Calculated results with some random noise added

Q: What does approximate hybrid DFT (HSE06) give for a defect pair of a N-on-O substitution and F at an interstitial site in α-quartz silicon dioxide (space group P3_221) (remark: N_O–F_i can rearrange into a lower defect; F_i can rearrange into a lower defect)?
A: The binding energy of the complex (isolated defects minus complex) for Fermi energy at mid-gap is 0.26 eV.

Task: estimate the approximate hybrid DFT (HSE06) result for a defect pair of an In substitutional and a P substitutional in elemental silicon.
Answer: binding energy of the complex (isolated defects minus complex) for neutral defects 2.23 eV

Task: estimate the approximate hybrid DFT (HSE06) result for a defect pair of a F-on-O substitution and a Zn-on-Al substitution in sapphire (aluminium oxide).
Answer: binding energy of the complex (isolated defects minus complex) for Fermi energy at mid-gap 0.73 eV

Q: What does approximate hybrid DFT (HSE06) give for C on O's site next to a vacancy of O in monoclinic ZrO2 (space group P21/c)?
A: The binding energy of the complex (isolated defects minus complex) for (C_{O}-v_{O})^{0} from C_{O}^{2-} + v_{O}^{2+} is 1.14 eV.

Q: What does approximate hybrid DFT (HSE06) give for a defect pair of a Be-on-Ga substitution and a Cu-on-Ga substitution in gallium(III) arsenide?
A: The binding energy of the complex (isolated defects minus complex) for (Be_{Ga}-Cu_{Ga})^{0} from Be_{Ga}^{1-} + Cu_{Ga}^{0} + h⁺ is 0.32 eV.

Task: estimate the approximate hybrid DFT (HSE06) result for a defect pair of a N-on-O substitution and a Sc-on-Hf substitution in ferroelectric orthorhombic hafnium dioxide.
Answer: binding energy of the complex (isolated defects minus complex) for neutral defects 1.37 eV

Task: estimate the approximate hybrid DFT (HSE06) result for F on N's site next to Li on Ga's site in wurtzite GaN (space group P63mc).
Answer: binding energy of the complex (isolated defects minus complex) for Fermi energy at mid-gap 2.66 eV

Q: What does approximate hybrid DFT (HSE06) give for a defect pair of a S-on-O substitution and an O vacancy defect in β-gallia?
A: The binding energy of the complex (isolated defects minus complex) for (S_{O}-v_{O})^{0} from S_{O}^{0} + v_{O}^{0} is 0.27 eV.

Q: What does approximate hybrid DFT (HSE06) give for N on O's site next to Ta on Hf's site in HfZrO4 (space group Pc) (an ordered alloy) (remark: the host may rearrange around N_O–Ta_Hf(+6); N_O–Ta_Hf(+6) may not be converged; the host may rearrange around N_O(+7); N_O(+7) may not be converged)?
A: The binding energy of the complex (isolated defects minus complex) for Fermi level at the host's own trapped hole's level is -0.74 eV.

Task: estimate the approximate hybrid DFT (HSE06) result for a defect pair of a B-on-Si substitution and a Si vacancy defect in zinc blende Si0.5Ge0.5 (an ordered alloy) (remark: B_Si–v_Si can rearrange into a lower defect; B_Si(-1) can rearrange into a lower defect).
Answer: binding energy of the complex (isolated defects minus complex) for neutral defects 0.87 eV

Q: What does approximate hybrid DFT (HSE06) give for a defect pair of an As-on-Si substitution and a B-on-C substitution in 4H-carborundum?
A: The binding energy of the complex (isolated defects minus complex) for neutral defects is 4.24 eV.

Q: What does approximate hybrid DFT (HSE06) give for a defect pair of a Cd-on-Ga substitution and a P vacancy defect in gallium(III) phosphide (remark: v_P can rearrange into a lower defect)?
A: The binding energy of the complex (isolated defects minus complex) for (Cd_{Ga}-v_{P})^{2+} from Cd_{Ga}^{1-} + v_{P}^{3+} is 1.9 eV.

Task: estimate the approximate hybrid DFT (HSE06) result for a defect pair of a Ga-on-In substitution and a Si-on-In substitution in bixbyite indium sesquioxide.
Answer: binding energy of the complex (isolated defects minus complex) for (Ga_{In}-Si_{In})^{1+} from Ga_{In}^{0} + Si_{In}^{1+} 0.4 eV

Task: estimate the approximate hybrid DFT (HSE06) result for a defect pair of a F-on-O substitution and a N-on-O substitution in cubic yttrium(III) oxide.
Answer: binding energy of the complex (isolated defects minus complex) for (F_{O}-N_{O})^{2-} from F_{O}^{1-} + N_{O}^{1-} -0.49 eV

Task: estimate the approximate hybrid DFT (HSE06) result for a defect pair of a La-on-Zr substitution and a P-on-Si substitution in zircon (ZrSiO4).
Answer: binding energy of the complex (isolated defects minus complex) for neutral defects 6.27 eV

Q: What does approximate hybrid DFT (HSE06) give for a defect pair of a Li-on-Zn substitution and a Mg-on-Zn substitution in indium gallium zinc oxide (space group P2/m) (an ordered alloy)?
A: The binding energy of the complex (isolated defects minus complex) for (Li_{Zn}-Mg_{Zn})^{1-} from Li_{Zn}^{1-} + Mg_{Zn}^{0} is 0.56 eV.